Calculated results with some random noise added

[approximate HSE06] β-Ga2O3, complex of Al substituting for Ga and a Zn_Ga substitution: E(0/-1) − E_VBM = 0.96 eV